Surrogate-model predictions

surrogate hybrid DFT (HSE06) predicts that the Fe–vacancy complex (Fe_i–Va_Si) in 4H-silicon carbide has a binding energy (positive if they attract) (v_Si(-2) + Fe_i(0) → v_Si–Fe_i(-2)) of 3.76 eV. ML-predicted hybrid DFT (HSE06) gives the Na–H complex (Na_i–H_i) in hexagonal boron nitride a binding energy (positive if they attract) (H_i(+1) + Na_i(+1) → H_i–Na_i(+2)) of -0.94 eV. surrogate hybrid DFT (HSE06) gives Ga on Mg's site next to Zn on Mg's site in MgO [Fm-3m] a binding energy (positive if they attract) (between neutral defects) of 0.2 eV. surrogate hybrid DFT (HSE06) predicts that the Be–S complex (Be_i–S_N) in α-gallium(III) nitride (remark: shallow levels aren't counted) has a transition level below conduction band (+3/+1) of 0.38 eV. surrogate hybrid DFT (HSE06) predicts that La on Hf's site next to a vacancy of Hf in monoclinic HfO2 [P21/c] has a binding energy (positive if they attract) (La_Hf(-1) + v_Hf(0) → La_Hf–v_Hf(-1)) of 0.97 eV. surrogate hybrid DFT (HSE06) predicts that the Ni–Co complex (Ni_i–Co_i) in silicon-I has a binding energy (positive if they attract) (Co_i(0) + Ni_i(0) → Co_i–Ni_i(0)) of 0.18 eV. surrogate hybrid DFT (HSE06) predicts that the vacancy–O complex (Va_O–O_In) in bixbyite indium(III) oxide (remark: shallow levels aren't counted) has a transition level above valence band (+3/+2) of 1.31 eV. surrogate DFT (r2SCAN) predicts that N interstitial migration in zircon-type ZrSiO4 (q = +1) has a migration barrier of 1.87 eV. ML-hybrid DFT (HSE06) gives Mo migration by the interstitial mechanism in ZnTe [F-43m] (zinc-blende, charge +2) a migration barrier of 1.17 eV. ML-estimated hybrid DFT (HSE06) predicts that I on P's site next to interstitial vanadium (V, which isn't a vacancy) in zinc-blende InP [F-43m] has a binding energy (positive if they attract) (I_P(0) + vanadium_i(0) → I_P–vanadium_i(0)) of 0.5 eV. ML-predicted hybrid DFT (HSE06) predicts that the N–N complex (N_i–N_i) in monoclinic zirconium dioxide [P2_1/c] has a binding energy (positive if they attract) (N_i(-2) + N_i(-2) → N_i–N_i(-4)) of -0.48 eV. surrogate hybrid DFT (HSE06) gives the La–B complex (La_Ge–B_Ge) in rutile germania (remark: shallow levels aren't counted) a transition level above valence band (-1/-2) of 1.76 eV.